# Machine-learning estimates for known or invented materials (not simulated directly)

RbIr2B2 [I4/mmm] | ML-r2SCAN+rVV10 | shear modulus μ 43.3 GPa
ordered PtTe0.5Se0.5 [R3m, No. 160] | ML-r²SCAN | estimated energy band gap 0.00 eV